Estimates for ideal, clean interfaces

Compound	Method	Remark	Work of separation W_sep [J m-2]
film of Fm-3m LaMg3(111) on I4/mmm SrGa4(112)	estimated r2SCAN+rVV10	-	1.7
Fm-3m Ac(111) on C2/m MgMoO4(110)	estimated r2SCAN+rVV10	this method failed a lab check: work of separation	1.5
Fm-3m Au(100) on F-43m VFeSb(110)	estimated r2SCAN+rVV10	this method failed a lab check: work of separation	2.7
film of Fm-3m Pd(111) on Pm-3m NiAl(111)	estimated r2SCAN+rVV10	-	4.3
film of Fm-3m Pb(111) on C2/m ZnV2O6(001)	estimated r2SCAN+rVV10	this method failed a lab check: work of separation	0.4
film of P6_3/mmc Ti2GaC(0001) on Pm-3m SrMnO3(111)	estimated r2SCAN+rVV10	this method failed a lab check: work of separation	4.8
film of Pnma Co2Si(100) on Fm-3m Na2Te(110)	estimated r2SCAN+rVV10	this method failed a lab check: work of separation	1.2
film of Pm-3n W(100) on P-3m1 Ti2O(10-10)	estimated r2SCAN+rVV10	-	5.8
film of Pm-3n W(111) on P2_1/m V2O5(001)	estimated r2SCAN+rVV10	this method failed a lab check: work of separation	3.3
film of Im-3m W(111) on Pna2_1 CdP2(100)	estimated r2SCAN+rVV10	this method failed a lab check: work of separation	2.4
film of I4_1/amd YSi2(001) on I4/mcm CuAl2(101)	estimated r2SCAN+rVV10	-	2.3
film of P-3m1 CaI2(0001) on Pbcn Rh2O3(100)	estimated r2SCAN+rVV10	-	0.5
film of P6_3/mmc K3P(10-10) on Pnma SrIn2O4(100)	estimated r2SCAN+rVV10	-	1.4
Pm-3m CoAl(110) on P31c Si3N4(10-10)	estimated r2SCAN+rVV10	this method failed a lab check: work of separation	2.6
P21212 Pd7Se4(010) on P6/mmm YSi2(10-10)	estimated r2SCAN+rVV10	-	2.7
film of Fd-3m ZrW2(100) on P2_1/c ZnAs2(100)	estimated r2SCAN+rVV10	this method failed a lab check: work of separation	2.9
film of Fd-3m La2Sn2O7(100) on Pna2_1 CdP2(100)	estimated r2SCAN+rVV10	-	1.8
film of I4/m Nb21S8(100) on I4/mmm In(001)	estimated r2SCAN+rVV10	-	2.2
film of Fm-3m Co2FeAl(110) on Pnma CaTiO3(100)	estimated r2SCAN+rVV10	this method failed a lab check: work of separation	1.4
film of P6_3/mmc Ta3AlC2(0001) on P-43m Cu3TaSe4(110)	estimated r2SCAN+rVV10	this method failed a lab check: work of separation	1.7
Cd(0001)–SnO2(101) (rutile type) interface	estimated r2SCAN+rVV10	this method failed a lab check: a work of adhesion's change between two substrates	1.2
Cmcm YGe(010) on Pm-3n Mo3Si(110)	estimated r2SCAN+rVV10	-	3.3
film of Im-3m Li(110) on R3c ZnSnO3(11-20)	estimated r2SCAN+rVV10	this method failed a lab check: work of separation	3
Fm-3m Ca(100) on R-3m NaInS2(10-14)	estimated r2SCAN+rVV10	this method failed a lab check: work of separation	2.3